# Estimates from a network trained on simulations for possibly hypothetical materials (not calculations)

Compound & Space group & Method & Result \\
\hline
RaNi4O8 & R-3m & ML-HSE06 & high-frequency dielectric constant ε$_{∞}$ 5.60 \\
MoSe$_{2}$(0001) (P6$_{3}$/mmc) with a Sr$_{3}$P$_{2}$O$_{8}$(0001) (R$\bar{3}$m) overlayer, lattice match 2 & - & ML-r2SCAN+rVV10 with HSE06 band edges & valence band offset of Sr$_{3}$P$_{2}$O$_{8}$ with respect to MoSe$_{2}$ -0.47 eV \\